{"formula": "Y3Mn4Cu28Si21", "sg": "P6/mmm, #191", "xc": "ML-DFT-r2SCAN", "volume-normalised absorption cross-section of a small spherical particle in water over 700–1350 nm [μm²/μm³]": 4.4}
{"formula": "Rb2Te2", "sg": "P63/mmc, #194", "xc": "ML-r2SCAN+rVV10", "spacing of the two lowest CBs [eV]": 0.6}
{"formula": "KBiO2", "sg": "P63, #173", "case": "at a temperature of 300 K", "xc": "ML-DFT-r2SCAN", "50% thermal conductivity accumulation frequency [cm^-1]": 33}
{"formula": "Li3AlV4O13", "sg": "C2/c", "xc": "ML-DFT-r2SCAN", "estimated bandgap volume deformation potential αV [eV]": -0.3}
{"formula": "Mg2Sn3O8", "sg": "P63mc, #186", "case": "Ni_i", "xc": "ML-r2SCAN, against HSE06's band edges", "distance of the deepest charge transition level from the closer band edge [eV]": 1.3}
{"formula": "Ba2CuTe2F2", "sg": "P-4m2, #115", "xc": "ML-r2SCAN+rVV10", "remark": "probably metallic, and in good metals electrons carry most of the heat", "lower limit of lattice thermal conductivity [W/(m K)]": 0.48}
{"formula": "Zr2Ag2BiAu4", "sg": "Pmmm", "xc": "ML-DFT-r2SCAN", "ρλ along the worst axis [×10⁻¹⁶ Ω m²]": 29}
{"formula": "Hf9Zr3Zn3C5", "sg": "Cm, #8", "xc": "ML-DFT-r2SCAN", "interband part of Im ε(ω) at a photon energy of 1.25 eV": 26}